crystal, space group, functional, estimated energy gap [eV]
SbCuS2, "Pnma, orthorhombic", ML-GW (G0W0@r2SCAN), 1.08